Machine-learning estimates for materials that may not exist (not calculations):

ML-HSE06+SOC run on InSb₁₋ₓNₓ (x = 0.25)/GaAs₁₋ₓPₓ (x = 0.4375) heterostructure, coherently strained to (001)-oriented GaAs (remark: this method failed a lab check) finished: hole barrier from the first layer into the second = 1.3 eV